ML estimates for known or invented materials (not simulated directly).

HfN (110) with a Ru (0001) overlayer by ML-r2SCAN+rVV10 (remark: this method failed a lab check) → ideal work of separation 4.2 J m⁻²
LiF (110) with a Na (110) overlayer by ML-r2SCAN+rVV10 (remark: this method failed a lab check) → ideal work of separation 0.3 J m⁻²